{"compound": "GaCl", "space_group": "Cmcm, No. 63", "method": "ML-r2SCAN+D4", "mean atomic volume [Å3/atom]": 25}
{"compound": "Sn4Zn2Sc3", "space_group": "C2/m, No. 12", "method": "ML-DFT-r2SCAN", "mean atomic volume [Å3/atom]": 22}